Estimated by a model fitted to DFT

[estimated HSE06] monoclinic HfO2, sodium atom occupying a hafnium site beside a Li_Hf substitution: association energy for Li_Hf(0) + Na_Hf(0) → Li_Hf–Na_Hf(0) = 1.47 eV